According to ML-r2SCAN meta-GGA, LaYAu2Mn (I-4m2) has a maximum plasma frequency of 3.24 eV.
At the ML-r²SCAN+rVV10 level, the neutral Cu vacancy in Y5Cu4Mg (P4/mmm, No. 123) shows a vacancy-induced change in total magnetic moment of 0.006 μ_B.
According to ML-r²SCAN+rVV10, K6AuBr2Cl3 (C2/m, No. 12) has an atomisation energy per atom including spin-orbit effects of 3.13 eV/atom.
At the ML-r²SCAN shifted to the HSE06 gap level, AgPu(CO4)2 (C2/m) shows a long-wavelength index of refraction of 2.06.
According to ML-r2SCAN meta-GGA, LaFeAg (Pnma, No. 62) has an abs((N_↑ − N_↓)/(N_↑ + N_↓)) at EF of 0.6 %.
At the ML-r²SCAN+rVV10 level, Ba3BeO4 (Pbcm) shows a ρ of 5.92 g cm⁻³.
At the ML-r²SCAN+U level, Eu2MnTe2O7 (P-421m) shows a zero-point energy of 52.0 meV per atom.
According to ML-r2SCAN meta-GGA, VW23Rh48 (Pm) has an elastic stiffness constant C44 of 146.4 GPa.